Estimates, from a fitted model

Datasheet — Na0.561Rb0.099CoO2
ML-estimated band gap ........ 0.9 electronvolts
As for VPr3, its ML-estimated Debye temperature is 150 K.
Caption: Si2Ru unit cell. ML-estimated coefficient of thermal conductivity: 0.31 W/(cm K).
Ge0.65Sn0.35O2 (P42/mnm, no. 136)'s ML-estimated index n is 1.94.
ML-estimated fundamental gap of AgKLa2S4 is 2.41 electron volts at RT.
YCr10V2 (space group I4/mmm, no. 139) is described by an ML-estimated Debye θ of 453 K.
Correction: the ML-estimated fundamental band gap of Na2Hg3Se4 is 1.66 eV.
Keep in mind that the ML-estimated polycrystalline bulk modulus of Fe3PrC is 148 GPa.